ML-DFT (r2SCAN) gives strontium hexafluorotitanate (SrTiF₆) (R3̄) a DOS effective mass m*_DOS (holes) of 28.1 m0.
ML-r²SCAN+U gives FeSnCrF₆ (C2) a DOS effective mass m*_DOS (holes) of 12.7 m0.
ML-r²SCAN+rVV10 gives Li₄CeLa₃S₈ (C2) a DOS effective mass m*_DOS (holes) of 17.3 m0.
ML-r²SCAN+rVV10 gives C6H3FeTi2O5 (C2/c) a DOS effective mass m*_DOS (holes) of 10.2 m0.